These calculated values have been blurred a little, so none is exact

4H-SiC, Be on Si's site next to F on C's site / approximate HSE06 / binding energy for E_F pinned at the valence band's top 3.03 eV